Estimates for ideal, clean interfaces

estimated r2SCAN+rVV10 predicts that Fm-3m Li3Sb(111) on F-43m CdTe(111)B has a work of separation of 1 J/m².

estimated r2SCAN+rVV10 gives cubic CdS (100) with an orthorhombic SrSnO3 (101) overlayer a work of separation of 1.4 J/m².

estimated r2SCAN+rVV10 gives corundum-type Mg4Nb2O9 (0001) with an orthorhombic Ag3Sn (100) overlayer (remark: this method failed a lab check: work of separation) a work of separation of 0.7 J/m².

estimated r2SCAN+rVV10 predicts that TiSi2 (111) (Fddd) with a trigonal TiSe2 (0001) overlayer has a work of separation of 0.5 J/m².